Machine-learning estimates, not calculations

hexagonal AuSn(10$\bar{1}$1) deposited on orthorhombic CaSO$_{4}$(100) by ML-estimated r2SCAN+rVV10 (remark: this method failed a lab check: work of separation) -> work of separation 0.35 J m⁻²